CaLa2(P2O7)2 (space group P-1) | ML-r2SCAN+U and HSE06 | high-frequency dielectric constant 2.8
Mn in Ni at 650 K | ML-r2SCAN | grain boundary segregation free energy -0.2 eV
monoclinic Mn7TiO16 (space group P2/m) | ML-r2SCAN+U | hole eff. mass 5 m_e
a-Er2Si2O7 gate dielectric on 4H-SiC | ML-r2SCAN with hybrid band edges (remark: a learned potential made the glass; this method failed a lab check; 4f levels left out) | electron barrier height 1.6 eV